Surrogate-model predictions

| Crystal | Method | Remark | Work of separation (WoS) [J m⁻²] |
|---|---|---|---|
| Pm-3m PrCd(100) on F-43m CuBr(110) | surrogate r2SCAN+rVV10 | this method failed a lab check: work of separation | 1.94 |
| Pm-3m TmMg(110) on P21/c Co2Al9(001) | surrogate r2SCAN+rVV10 | - | 2.79 |